According to ML-HSE06 with spin–orbit coupling, Al0.25Ga0.75As0.75P0.25/Si0.96875Sn0.03125 on Ge(001) (remark: this method failed a lab check) has a conduction band step from Al$_{0.25}$Ga$_{0.75}$As$_{0.75}$P$_{0.25}$ to Si$_{0.96875}$Sn$_{0.03125}$ of -0.81 eV.

At the ML-HSE06 with spin–orbit coupling level, the AlAs$_{0.8125}$Sb$_{0.1875}$/InAs$_{0.5}$P$_{0.5}$ interface, (001) orientation, at the in-plane lattice constant of AlAs$_{0.375}$Sb$_{0.625}$ (remark: this method failed a lab check) shows a conduction band step from AlAs$_{0.8125}$Sb$_{0.1875}$ to InAs$_{0.5}$P$_{0.5}$ of -0.61 eV.

At the ML-HSE06 with spin–orbit coupling level, In0.625Al0.0625Ga0.3125As/AlAs0.375Sb0.625 on InP(001) (remark: this method failed a lab check) shows a conduction band step from In$_{0.625}$Al$_{0.0625}$Ga$_{0.3125}$As to AlAs$_{0.375}$Sb$_{0.625}$ of 0.91 eV.

According to ML-HSE06 with spin–orbit coupling, the GaSb/Hg$_{0.6875}$Cd$_{0.3125}$Se interface, (001) orientation, at the in-plane lattice constant of GaSb (remark: this method failed a lab check) has a conduction band step from GaSb to Hg$_{0.6875}$Cd$_{0.3125}$Se of -1.15 eV.

At the ML-HSE06 with spin–orbit coupling level, the In$_{0.6875}$Ga$_{0.3125}$Sb/In$_{0.25}$Al$_{0.75}$Sb interface, (110) orientation, at the in-plane lattice constant of In$_{0.75}$Al$_{0.25}$Sb (remark: this method failed a lab check) shows a conduction band step from In$_{0.6875}$Ga$_{0.3125}$Sb to In$_{0.25}$Al$_{0.75}$Sb of 0.78 eV.

According to ML-HSE06 with spin–orbit coupling, the Al$_{0.9375}$Ga$_{0.0625}$As$_{0.875}$P$_{0.125}$/GaAs$_{0.25}$Sb$_{0.75}$ interface, (110) orientation, at the in-plane lattice constant of Ge (remark: this method failed a lab check) has a conduction band step from Al$_{0.9375}$Ga$_{0.0625}$As$_{0.875}$P$_{0.125}$ to GaAs$_{0.25}$Sb$_{0.75}$ of -0.04 eV.

At the ML-HSE06 with spin–orbit coupling level, Si0.6875Ge0.3125/Si0.75Ge0.25 on Si(001) (remark: this method failed a lab check) shows a conduction band step from Si$_{0.6875}$Ge$_{0.3125}$ to Si$_{0.75}$Ge$_{0.25}$ of -0.02 eV.

According to ML-HSE06 with spin–orbit coupling, the CdSe/Al$_{0.25}$Ga$_{0.75}$Sb interface, (001) orientation, at the in-plane lattice constant of Al$_{0.1875}$Ga$_{0.8125}$Sb (remark: this method failed a lab check) has a conduction band step from CdSe to Al$_{0.25}$Ga$_{0.75}$Sb of 0.88 eV.